Output of a DFT surrogate

| crystal | symmetry | case | theory | remark | result |
|---|---|---|---|---|---|
| HfTeO5 | C2/c, No. 15 | tellurium vacancy (V_Te) diffusion, ion charge: 2, path: the easiest | ML-HSE06 on a learned potential's paths | - | migration barrier Em 2.65 eV |
| a-Bi2O3-Ta2O5 (molar ratio 71:29) | - | - | ML-r2SCAN+rVV10 | a learned potential made the glass | formation energy -1.97 eV atom⁻¹ |
| CaY5MoO12 | R-3, No. 148 | - | ML-r2SCAN+U and HSE06 | - | low-frequency dielectric constant 20.1 |
| Y2CoNiSn4 | Pm, No. 6 | - | ML-r²SCAN | - | plasma frequency ωp 2.82 eV |
| Ba(110) on a SnO2-terminated BaSnO3(001) substrate | - | - | ML-r2SCAN+rVV10 | this method failed a lab check | work of interfacial separation per unit area 2.62 J m-2 |
| CuZnGe | P63/mmc, No. 194 | neutral V_Zn, Zn-rich | ML-r²SCAN | - | defect formation enthalpy ΔHf -0.04 eV |
| NaGdGe38Se8S32 | P1 | - | ML-r²SCAN | - | bulk modulus K 21.5 GPa |
| KLuGeS4 | P21, No. 4 | - | ML-HSE | - | predicted bandgap energy 3.50 eV |